Estimated by a model fitted to DFT

With estimated HSE06, we obtain for the sulfur–gallium complex (S_Si–Ga_Si) in 4H-SiC an E_b (Fermi energy at the valence band edge, positive = bound) of 0.82 eV. Calculations on Re on Hf's site next to Si on O's site in monoclinic HfO2 (P21/c) with ML-HSE06 (remark: shallow levels aren't counted) yield an E_CBM - E(3−/2−) of 0.48 eV. With ML-estimated HSE06, we obtain for interstitial calcium (Ca_i) diffusion in zinc-blende GaSb (#216) (doubly positive) a migration barrier of 1.32 eV. Calculations on the chromium–nitrogen complex (Cr_i–N_O) in alpha-quartz SiO2 with ML-predicted HSE06 (remark: shallow levels aren't counted) yield an E(0/+) - E_VBM of 4.33 eV. Calculations on the fluorine–sulfur complex (F_i–S_O) in alpha-quartz GeO2 with ML-HSE06 (remark: shallow levels aren't counted) yield an E_CBM - E(+/3+) of 4.67 eV. With ML-estimated HSE06, we obtain for the vacancy–molybdenum complex (V_Hf–Mo_Hf) in HfSiO4 (#141) an E_b ((Mo_Hf–V_Hf)^2- from Mo_Hf^2+ + V_Hf^4-, positive = bound) of 2.78 eV. Calculations on the oxygen–calcium complex (O_i–Ca_Al) in theta-Al2O3 with ML-HSE06 (remark: shallow levels aren't counted) yield an E(+/2+) - E_VBM of 0.07 eV. With ML-estimated HSE06, we obtain for I migration by the interstitial mechanism in BN (P63/mmc) (hexagonal, charge +1) a migration barrier of 0.25 eV.